A fitted model's guesses for materials that may not exist (not simulated directly):

formula  space group  method  remark  result
R-3m RbHoO2(0001) on I-4 Cu2ZnSnS4(100)  -  ML-r²SCAN+rVV10 with HSE06 band edges  4f levels left out  valence band offset of RbHoO₂ with respect to Cu₂ZnSnS₄ 0.35 eV
VTiS₂  P-3m1  ML-vdW-DF3-opt2  -  estimated band-gap energy 0.00 eV
AgSeS glass (atomic ratio Ag:Se:S = 8:74:18)  -  ML-r²SCAN+rVV10  a learned potential made the glass  mass per unit volume 4.33 g/cc
Rh₁₇Sb₁₅  Pm-3m  ML-DFT-r2SCAN  -  formation enthalpy -0.37 eV/atom